{"formula": "Al0.125Ga0.875As0.5625Sb0.4375/In0.0625Ga0.9375As0.625Sb0.375 interface, strained to GaAs (001)", "xc": "ML-HSE06 with spin–orbit coupling", "estimated second layer's gap [eV]": 0.76}
{"formula": "AlP0.125As0.875/Al0.9375In0.0625P interface, strained to AlP (110)", "xc": "ML-HSE06 with spin–orbit coupling", "estimated second layer's gap [eV]": 2.18}
{"formula": "In0.6875Ga0.3125As/GaSb on GaAs0.625P0.375(001)", "xc": "ML-HSE06 with spin–orbit coupling", "estimated second layer's gap [eV]": 0.476}
{"formula": "Al0.375In0.625P/Ga0.875In0.125As interface, strained to GaAs (110)", "xc": "ML-HSE06 with spin–orbit coupling", "estimated second layer's gap [eV]": 1.11}
{"formula": "Al0.0625In0.9375P/CdSe0.375S0.625 interface, strained to InP (001)", "xc": "ML-HSE06 with spin–orbit coupling", "estimated second layer's gap [eV]": 1.72}
{"formula": "In0.1875Al0.125Ga0.6875As0.375P0.625/Ga0.0625Al0.9375P interface, strained to GaP (001)", "xc": "ML-HSE06 with spin–orbit coupling", "estimated second layer's gap [eV]": 2.22}
{"formula": "In0.25Al0.1875Ga0.5625As/Ga0.5625In0.4375P interface, strained to GaAs (001)", "xc": "ML-HSE06 with spin–orbit coupling", "estimated second layer's gap [eV]": 1.97}
{"formula": "GaP0.3125As0.6875/Al0.6875In0.3125As interface, strained to Ge (110)", "xc": "ML-HSE06 with spin–orbit coupling", "estimated second layer's gap [eV]": 1.55}
{"formula": "GaP0.375As0.625/Ga0.0625In0.9375P interface, strained to GaAs (001)", "xc": "ML-HSE06 with spin–orbit coupling", "estimated second layer's gap [eV]": 1.45}
{"formula": "AlP/In0.25Al0.75As0.375P0.625 interface, strained to GaAs (001)", "xc": "ML-HSE06 with spin–orbit coupling", "estimated second layer's gap [eV]": 2.04}
{"formula": "Al0.875Ga0.125As/AlAs0.375P0.625 on GaAs(001)", "xc": "ML-HSE06 with spin–orbit coupling", "estimated second layer's gap [eV]": 1.89}
{"formula": "InAs/In0.0625Al0.25Ga0.6875As0.4375Sb0.5625 interface, strained to InAs (001)", "xc": "ML-HSE06 with spin–orbit coupling", "estimated second layer's gap [eV]": 0.66}
{"formula": "Al0.75Ga0.25As0.4375P0.5625/Al0.125Ga0.875P on GaP(001)", "xc": "ML-HSE06 with spin–orbit coupling", "estimated second layer's gap [eV]": 2.24}
{"formula": "In0.625Al0.0625Ga0.3125P/In0.125Al0.1875Ga0.6875As on GaAs(001)", "xc": "ML-HSE06 with spin–orbit coupling", "estimated second layer's gap [eV]": 1.39}
{"formula": "InP/InSb0.125As0.875 interface, strained to InP (001)", "xc": "ML-HSE06 with spin–orbit coupling", "estimated second layer's gap [eV]": 0.164}
{"formula": "InAs/ZnTe0.9375S0.0625 interface, strained to GaAs (001)", "xc": "ML-HSE06 with spin–orbit coupling", "estimated second layer's gap [eV]": 1.49}
{"formula": "Zn0.6875Hg0.3125Se/In0.625Al0.375As0.4375P0.5625 interface, strained to In0.3125Ga0.6875As (001)", "xc": "ML-HSE06 with spin–orbit coupling", "estimated second layer's gap [eV]": 1.78}
{"formula": "GaP/Al0.5625Ga0.4375As0.3125P0.6875 on AlP(001)", "xc": "ML-HSE06 with spin–orbit coupling", "estimated second layer's gap [eV]": 2.00}
{"formula": "Ga0.875In0.125As/Ga0.0625Al0.9375P interface, strained to GaAs (110)", "xc": "ML-HSE06 with spin–orbit coupling", "estimated second layer's gap [eV]": 2.01}
{"formula": "Cd0.25Zn0.75Te/GaSb0.4375As0.5625 interface, strained to InP (001)", "xc": "ML-HSE06 with spin–orbit coupling", "estimated second layer's gap [eV]": 0.69}
{"formula": "Ge/Si0.8125Ge0.1875 on Ge0.9375Sn0.0625(110)", "xc": "ML-HSE06 with spin–orbit coupling", "estimated second layer's gap [eV]": 0.71}
{"formula": "GaAs/Ga0.5In0.5Sb interface, strained to GaAs (001)", "xc": "ML-HSE06 with spin–orbit coupling", "estimated second layer's gap [eV]": 0.241}
{"formula": "Al0.25Ga0.75As/GaAs0.625P0.375 on AlAs0.5P0.5(001)", "xc": "ML-HSE06 with spin–orbit coupling", "estimated second layer's gap [eV]": 1.84}
{"formula": "Ga0.75In0.25Sb/GaSb interface, strained to InAs0.75P0.25 (001)", "xc": "ML-HSE06 with spin–orbit coupling", "estimated second layer's gap [eV]": 0.64}
{"formula": "Cd0.6875Zn0.3125Se/In0.125Al0.8125Ga0.0625As0.5Sb0.5 interface, strained to InP (001)", "xc": "ML-HSE06 with spin–orbit coupling", "estimated second layer's gap [eV]": 1.55}
{"formula": "CdSe/Mg0.6875Cd0.3125Se interface, strained to ZnTe (001)", "xc": "ML-HSE06 with spin–orbit coupling", "estimated second layer's gap [eV]": 2.66}
{"formula": "In0.1875Al0.625Ga0.1875N/ZnO interface, strained to ZnO (10−10)", "xc": "ML-HSE06 with spin–orbit coupling", "estimated second layer's gap [eV]": 2.56}
{"formula": "GaSb/Cd0.75Mg0.25S0.5Se0.5 on GaSb(001)", "xc": "ML-HSE06 with spin–orbit coupling", "estimated second layer's gap [eV]": 1.99}
{"formula": "In0.1875Ga0.8125As0.25Sb0.75/In0.1875Ga0.8125As0.625Sb0.375 interface, strained to InAs (001)", "xc": "ML-HSE06 with spin–orbit coupling", "estimated second layer's gap [eV]": 0.279}
{"formula": "In0.5625Ga0.4375As/In0.3125Al0.6875As on InP(001)", "xc": "ML-HSE06 with spin–orbit coupling", "estimated second layer's gap [eV]": 1.71}
{"formula": "Al0.6875Ga0.3125P0.25Sb0.75/AlSb interface, strained to InP (001)", "xc": "ML-HSE06 with spin–orbit coupling", "estimated second layer's gap [eV]": 1.07}
{"formula": "In0.125Ga0.875As0.1875Sb0.8125/AlSb0.9375As0.0625 interface, strained to GaSb (001)", "xc": "ML-HSE06 with spin–orbit coupling", "estimated second layer's gap [eV]": 1.50}